Machine-learning estimates, not calculations

{"compound": "2H-WSe2", "space_group": "P63/mmc", "system": "S on the Se sublattice directly beside substitutional Be on the W site", "method": "surrogate HSE06", "remark": "shallow levels aren't counted", "-2/-3 ionization level above the VBM [eV]": 1.14}
{"compound": "zircon (ZrSiO4)", "system": "interstitial Co paired with a N_i interstitial", "method": "estimated HSE06", "remark": "shallow levels aren't counted", "+2/+1 level, VBM-referenced [eV]": 2.26}
{"compound": "3C-SiC", "system": "Li_i defect in the first coordination shell of one Cr atom in an interstitial position", "method": "surrogate HSE06", "remark": "shallow levels aren't counted", "position of the +3/+2 level above the VBM [eV]": 0.49}
{"compound": "wurtzite AlN", "system": "interstitial H next to interstitial Mn", "method": "ML-estimated HSE06", "remark": "shallow levels aren't counted", "position of the +3/+2 level above the VBM [eV]": 1.09}
{"compound": "hafnon (HfSiO4)", "system": "first-neighbour pair formed by a vacancy on the O sublattice and Y on the Hf sublattice", "method": "surrogate HSE06", "remark": "shallow levels aren't counted", "E(+1/-1) − E_VBM [eV]": 3.73}
{"compound": "diamond", "system": "Al_C-Cu_i pair", "method": "surrogate HSE06", "remark": "shallow levels aren't counted", "ε(-1/-2) referenced to the valence band edge [eV]": 5.09}
{"compound": "monoclinic ZrO2", "space_group": "P21/c", "system": "tellurium on the oxygen site beside molybdenum replacing a zirconium atom", "method": "estimated HSE06", "remark": "shallow levels aren't counted", "E(+1/0) − E_VBM [eV]": 3.21}
{"compound": "beta-Ga2O3", "system": "Y replacing a Ga atom paired with Zn replacing a Ga atom", "method": "estimated HSE06", "remark": "shallow levels aren't counted", "E(0/-1) − E_VBM [eV]": 1}
{"compound": "zinc-blende GaAs", "space_group": "F-43m", "system": "Ti on Ga's site next to interstitial As", "method": "estimated HSE06", "remark": "shallow levels aren't counted", "+2/+1 level, VBM-referenced [eV]": 0.14}
{"compound": "wurtzite GaN", "space_group": "P63mc", "system": "C_Ga-K_Ga complex", "method": "estimated HSE06", "remark": "shallow levels aren't counted", "ε(+1/0) − E_V [eV]": 0.85}
{"compound": "α-quartz SiO2", "system": "interstitial F next to interstitial O", "method": "estimated HSE06", "remark": "shallow levels aren't counted", "transition level for -1/-3 relative to the VBM [eV]": 5.3}
{"compound": "zinc-blende InP", "system": "B_In-V_In pair", "method": "estimated HSE06", "remark": "shallow levels aren't counted", "location of ε(0/-1) above the valence band edge [eV]": 0.58}
{"compound": "HfZrO4", "space_group": "Pc", "system": "V_Hf vacancy beside tungsten on the hafnium site, an ordered alloy", "method": "ML-predicted HSE06", "remark": "shallow levels aren't counted", "+2/+1 level relative to the VBM [eV]": 1.04}
{"compound": "α-Al2O3", "system": "nearest-neighbour configuration of substitutional Be on the Al site and W substituting for Al", "method": "ML-predicted HSE06", "remark": "shallow levels aren't counted", "transition level above valence band (-1/-2) [eV]": 7.03}
{"compound": "cubic Y2O3", "space_group": "Ia-3", "system": "nearest-neighbor pair of a sodium interstitial and scandium in place of one yttrium atom", "method": "ML-predicted HSE06", "remark": "shallow levels aren't counted", "ε(+2/+1) referenced to the valence band edge [eV]": 0.33}
{"compound": "fluorite CeO2", "system": "Na on the Ce sublattice as a nearest neighbour of Sn occupying one Ce site", "method": "surrogate HSE06", "remark": "shallow levels aren't counted", "+1/0 level, VBM-referenced [eV]": 0.78}
{"compound": "monoclinic HfO2", "system": "complex of substitutional strontium on the hafnium sublattice and tellurium in place of one oxygen atom", "method": "estimated HSE06", "remark": "shallow levels aren't counted", "transition level above valence band (+2/0) [eV]": 1.88}
{"compound": "diamond cubic Si", "space_group": "Fd-3m", "system": "nearest-neighbor pair of an extra, interstitial Cl atom and Ca on the Si site", "method": "ML-estimated HSE06", "remark": "shallow levels aren't counted", "location of ε(0/-1) above the valence band edge [eV]": 0.67}
{"compound": "rutile SnO2", "system": "complex of Ba replacing a Sn atom and Si at a Sn site", "method": "ML-HSE06", "remark": "shallow levels aren't counted", "ε(+1/0) − E_V [eV]": 0.61}
{"compound": "InGaZnO4", "space_group": "P2/m", "system": "Re_Ga-O_i pair, an ordered alloy", "method": "ML-HSE06", "remark": "shallow levels aren't counted", "transition level for +2/+1 relative to the VBM [eV]": 1.75}
{"compound": "fluorite CaF2", "system": "Ba_Ca-P_F pair", "method": "surrogate HSE06", "remark": "shallow levels aren't counted", "thermodynamic -1/-2 level above the valence band [eV]": 6.02}
{"compound": "bixbyite In2O3", "space_group": "Ia-3", "system": "first-neighbour pair formed by substitutional W on the In site and the O vacancy", "method": "surrogate HSE06", "remark": "shallow levels aren't counted", "transition level above valence band (+3/+2) [eV]": 2.29}
{"compound": "rhombohedral LaAlO3", "space_group": "R-3c", "system": "substitutional N on the O site paired with a single Si atom replacing La at nearest-neighbour distance", "method": "ML-estimated HSE06", "remark": "shallow levels aren't counted", "transition level above valence band (+4/+1) [eV]": 1.56}
{"compound": "SiGe, ordered as zinc blende (the real alloy is random)", "system": "first-neighbour pair formed by the Cr interstitial and Ba occupying one Ge site", "method": "ML-predicted HSE06", "remark": "shallow levels aren't counted", "transition level above valence band (0/-1) [eV]": 1.04}